Neural-network predictions for materials that may not exist (not first-principles results)

rhombohedral AuHgBi (R-3m)
functional: ML-r2SCAN
modulus of rigidity: 9.7 GPa